Formula; Symmetry; System; Functional; Remark; Result
Pd2Si in contact with Ga2AsSb(110); -; -; ML-r2SCAN; -; interface energy E_int 0.66 J/m2
ML SnS contacted by Al(110); -; -; ML-r2SCAN+rVV10; -; ideal work of separation (unrelaxed) 0.94 J/m2
CeLiFr2Cl6; Fm-3m; -; ML-r2SCAN+U; -; effective mass of electrons 35 m0
Hf2FeMn2; P63/mmc; -; ML-r2SCAN; -; estimated electronic band gap 0.00 eV
interface of SrTiO3 with Bi0.5La0.5InO3, strained to KTa0.75Sb0.25O3 (001); -; -; an ML model of a dielectric-dependent hybrid + SOC; this method failed a lab check; conduction-band offset (La0.5Bi0.5InO3 minus SrTiO3) 1.18 eV
Th2InTi; P63/mmc; -; ML-r2SCAN; -; plasma frequency 2.97 eV
GeC; P3m1; carbon vacancy; ML-r2SCAN with HSE06 band edges; further charges may be stable; (1+/0) charge transition level above the VBM 1.22 eV
MoSi2O7; P63/mmc; -; ML-r2SCAN+rVV10; -; estimated electronic band gap 2.53 eV